Estimated by a model fitted to DFT

Task: estimate the ML-HSE result for Hf on Si's site next to Zr on Si's site in beta-Si3N4 in P63/m (remark: shallow levels aren't counted).
Answer: double acceptor level (-/2-) above Ev 4.74 eV

Q: What does ML-HSE give for a Re substitutional on In neighboring an As substitutional on In in cubic In2O3?
A: The binding energy of the complex (positive = bound) for As(In)^{2+} + Re(In)^{+} → (As(In)–Re(In))^{3+} is 0.19 eV.